Surrogate-model predictions

{"formula": "polar orthorhombic HfO2", "sg": "Pca21, no. 29", "case": "Ca(Hf)–N(O) pair", "xc": "surrogate HSE06", "E_bind for neutral pair from neutral constituents (positive means attraction) [eV]": 2.41}